Values estimated by a neural network for materials that may not exist (not first-principles results)

- tetragonal MoO2(100)/BaSiO3(001) interface: ML-r²SCAN+rVV10 (remark: this method failed a lab check) work of separation 0.78 J/m²
- Si0.65625Ge0.34375/Si0.8125Ge0.1875 on Si0.5Ge0.5(001): ML-HSE06 with spin–orbit coupling (remark: this method failed a lab check) electron barrier from the first layer into the second -0.15 eV
- Ta5Mo4Pd (P4/mmm): ML-DFT (r2SCAN) shear modulus 73 GPa
- Cd4TeSe3 (R3m), F on Te's site, in the growth that favours it most: ML-r²SCAN+rVV10 with HSE06 band edges (remark: further charges may be stable) formation energy with Fermi level in mid gap 0.60 eV